Properties predicted by machine learning (not calculations)

ML-r2SCAN meta-GGA predicts that a Pt₄Au(010) slab in Immm, orthorhombic has a surface energy per unit area of 1.6 J m-2.
ML-r2SCAN+rVV10 predicts that non-crystalline Si₄₆N₂₈H₂₆ (at.%, 2.644 g/cc) (remark: a learned potential made the glass) has a Young modulus of 158 GPa.
ML-r2SCAN meta-GGA gives the W₃Ir/amorphous SiO₂ interface (remark: a learned potential made the glass) an unrelaxed W_sep of 1.6 J m-2.
an ML model of a dielectric-dependent hybrid+SOC predicts that the junction between BiAlO₃ and Ba₀.₅Pb₀.₅Hf₀.₇₅Sn₀.₂₅O₃ (substrate: K₀.₅Na₀.₅Ta₀.₂₅Nb₀.₇₅O₃(001)) (remark: this method failed a lab check) has a valence band lineup (BiAlO₃ measured from Ba₀.₅Pb₀.₅Hf₀.₇₅Sn₀.₂₅O₃) of 0.1 eV.
ML-r2SCAN+rVV10 with HSE06 band edges predicts that Sn(100) on Y2Si2O7(110) (thortveitite structure) has a ΦBn of 2.5 eV.
ML-r2SCAN+rVV10 with HSE06 band edges predicts that Ta(110) on Ta2O5(100) (B-type pentoxide structure) has a ΦBn of 0.9 eV.
ML-r2SCAN+rVV10 predicts that non-crystalline Ge₅₃Te₂₆Se₂₁ (remark: a learned potential made the glass) has a ρ of 5.2 g/cm³.
ML-r2SCAN+rVV10 with HSE06 band edges gives Pnma IrGe(001) on Pnma Sb2Se3(101) (remark: this method failed a lab check) a ΦBn of 0.6 eV.
ML-r2SCAN+rVV10 predicts that zircon-type ScPO₄(100) covered by RuAl(110) (remark: this method failed a lab check) has a work of separation W_sep of 0.8 J m-2.
ML-r2SCAN meta-GGA predicts that BaNiSi in Cmce has an E_form of -0.5 eV atom⁻¹.
ML-r2SCAN+U gives manganese(II) metaphosphate in C2/c, monoclinic a predicted energy gap of 4.6 eV.
ML-r2SCAN+rVV10 gives BiSc₃S₆ in P2₁/m, monoclinic a predicted energy gap of 1.8 eV.